Compound; Symmetry; Case; Functional; Remark; Result
Na2Y2SnS6; #12; -; ML-r²SCAN; -; hole effective mass 1.17 m₀
Lu2MgS4; #227; migration of the Lu interstitial, ion charge: 2, path: the easiest; ML-r2SCAN on a learned potential's paths; -; migration barrier 1.52 eV
Cu2Mg28InAlO32; #65; -; ML-G0W0 with spin-orbit coupling; -; estimated electronic band gap 3.21 eV
amorphous silicon aluminum strontium oxide (Al/(Si+Al+Sr) = 0.32, Sr/(Si+Al+Sr) = 0.23); -; -; ML-HSE06; a learned potential made the glass; estimated E_g including tail states 5.45 eV
TiSb2 (101)/Ge4As2Te7 (0001) interface; -; -; ML-r2SCAN+rVV10 with HSE06 band edges; this method failed a lab check; φ_Bn 0.09 eV
LaSn3 (100)/Pd7Se2 (100) junction, coincidence cell 2; -; -; ML-r2SCAN+rVV10; this method failed a lab check; W_sep 2.77 J/m2
a-Se-As (17 at.% As, balance Se); -; -; ML-r2SCAN+D3; a learned potential made the glass; estimated E_gap (excl. tail states) 1.61 eV
SrCaBN2H; #62; -; ML-r²SCAN; -; ΔE_f -1.16 eV atom⁻¹
ZrZnPb; #42; -; ML-r²SCAN; -; estimated electronic band gap 0.00 eV
Fe-Al-Zr metallic glass (19 at.% Al and 6 at.% Zr, balance Fe); -; -; ML-r²SCAN; "a learned potential made the glass; the modulus is about 15% above a fully relaxed glass's"; Young's modulus 134 GPa
K7NaTh4S12; C2/m; -; ML-r²SCAN; -; hole effective mass 4.7 m₀
MoSO4; #9; -; ML-r²SCAN; without LO-TO splitting; highest Γ-point phonon frequency 1063 cm⁻¹
Na2Y3Sc2Ag3Te10; #166; -; ML-r²SCAN; -; electronic dielectric permittivity ε_el (r2SCAN meta-GGA) 8.7
ZnxCd1−xS (x = 0.25)/Ge heterojunction, coherently strained to (110)-oriented ZnSe; -; -; ML-HSE06 + SOC; this method failed a lab check; valence band offset ΔE_v (positive if lower in Ge) -1.97 eV
NbB2 (10-11)/InGaP2 (100) [zincblende (110)] interface; -; -; ML-r2SCAN+rVV10 with HSE06 band edges; this method failed a lab check; φ_Bn 0.67 eV
Ba2CrSbO6; Fm-3m; -; ML-r2SCAN+U and HSE06; -; electronic dielectric constant 4.46